## β-Ga2O3(001) covered by HfSn
ML-r2SCAN with HSE06 band edges results
remark: this method failed a lab check
Schottky barrier to the conduction band: -0.07 eV

## rhombohedral TlMoAl2Cl8 in R-3, no. 148
ML-HSE results
estimated band gap: 3.99 eV

## Ti0.69Al0.21P0.1 metallic glass
ML-r²SCAN results
remark: a learned potential made the glass
material density: 4.22 g cm⁻³

## a-Se0.75Mg0.15Ge0.1
an ML model of a learned potential results
mass density ρ_m: 3.94 g cm⁻³

## Mo3Ni/Al2O3 gate stack
ML-r²SCAN results
remark: a learned potential made the glass; this method failed a lab check
WF_eff: 4.09 eV

## Fe0.5Co0.32P0.18 metallic glass
ML-r²SCAN results
remark: a learned potential made the glass; the modulus is about 15% above a fully relaxed glass's
modulus of elasticity in tension: 155 GPa

## amorphous Sn59Al28Zr13 oxide
ML-r2SCAN+rVV10 results
remark: a learned potential made the glass
modulus of elasticity in tension: 140 GPa

## Sc4Bi3Se in R-3m
ML-HSE results
estimated band gap: 0.00 eV

## orthorhombic PdIrVS4 in Imma, no. 74
ML-GGA-PBEsol results
G-modulus: 33.9 GPa

## CoSi2(111)/single-layer PdS2 junction
ML-r2SCAN+rVV10 with HSE06 band edges results
remark: this method failed a lab check
Schottky barrier to the conduction band: 0.76 eV

## CdCoSnO4 in P4122
ML-HSE results
estimated band gap: 1.96 eV

## MoP(0001) contact to SrMg2N2(10-11)
ML-r2SCAN+rVV10 with HSE06 band edges results
remark: this method failed a lab check
Schottky barrier to the conduction band: 0.96 eV